{"compound": "BiGaAl2O6", "space_group": "C2/c", "method": "ML-r²SCAN", "hole effective mass [m_0]": 2.91}
{"compound": "SrCu2As2", "space_group": "I4/mmm", "method": "ML-HSE", "predicted VBM–CBM gap [eV]": 0.00}
{"compound": "amorphous Ta56Bi29Si15 oxide", "method": "ML-r²SCAN+rVV10", "remark": "a learned potential made the glass", "ΔE_form [eV per atom]": -2.64}
{"compound": "Zr4V3Sn2Au9", "space_group": "#1", "method": "ML-GGA-PBEsol", "room-temperature resistivity [μΩ·cm]": 114}
{"compound": "ordered Cs0.5Rb0.5Al3O2N2", "space_group": "#21", "system": "(101) face, from the bulk band edges", "method": "ML-r²SCAN+rVV10", "ionization potential [eV]": 4.53}
{"compound": "Pt(001) on Sc-ended ScB2(11−21) (aluminium diboride structure)", "method": "ML-r²SCAN+rVV10", "remark": "this method failed a lab check", "W_sep [J m-2]": 4.29}
{"compound": "magnesium(0001) deposited on barium antimonate (10-11)", "method": "ML-r²SCAN+rVV10 with HSE06 band edges", "remark": "this method failed a lab check", "electron barrier height [eV]": 0.19}
{"compound": "LaCeYH2Se4", "space_group": "P-1", "system": "(10-2) surface", "method": "ML-r²SCAN+rVV10", "ionization potential [eV]": 5.56}
{"compound": "alumina with a crystalline Ni3Ru metal gate, interfacial oxygen 2 nm⁻²", "method": "ML-r²SCAN", "remark": "a learned potential made the glass", "unrelaxed work of separation [J m-2]": 1.61}
{"compound": "melt-quenched amorphous AlTeS (atomic ratio Al:Te:S = 27:7:66)", "method": "ML-r²SCAN+rVV10", "remark": "a learned potential made the glass", "ΔE_form [eV per atom]": -0.68}
{"compound": "YMo2N5", "space_group": "#62", "method": "ML-r²SCAN", "average electron effective mass [m_0]": 1.12}
{"compound": "ordered SrTe0.75S0.25", "space_group": "#12", "system": "substitutional Li on the Te site, Δμ at the growth limit of lowest defect ΔHf", "method": "ML-r²SCAN with HSE06 band edges", "remark": "further charges may be stable", "formation energy with the Fermi level at midgap [eV]": 0.39}